Estimates for ideal, clean interfaces

bcc V (100) grown on pyrite-type PdAs2 (111)
functional: ML-estimated r2SCAN+rVV10
ideal work of separation (W_sep): 3.84 J/m^2

tetragonal Cu2CdSnS4 (001) grown on orthorhombic Bi2SiO5 (100)
functional: ML-estimated r2SCAN+rVV10
ideal work of separation (W_sep): 0.56 J/m^2